Estimated by a model fitted to DFT

Crystal & Space group & System & Functional & Result \\
\hline
4H-SiC & - & Ca in interstitial configuration [+2] & ML-r2SCAN & kinetic barrier to long-range diffusion 2.22 eV \\
HfO2 & P21/c & diffusing In interstitials with charge +1, monoclinic & ML-estimated r2SCAN & hopping barrier for long-range diffusion 2.25 eV \\